# Machine-learning estimates for known or invented materials

## BiTa29N50 (Amm2), at T = 300 K
ML-r2SCAN results
phonon thermal conductivity parallel to c: 6.1 W/m-K

## UNi2As2 (P4/nmm)
ML-r2SCAN results
elastic stiffness constant C12: 92 GPa